melt-quenched amorphous (SiO2)0.83(Y2O3)0.17 by ML-r2SCAN with HSE06's shift (remark: a learned potential made the glass; this method failed a lab check) -> estimated Tauc gap 6.56 eV
Li2SiO3(100)–Hf(0001) interface by ML-r2SCAN+rVV10 with HSE06 band edges -> electron barrier 1.98 eV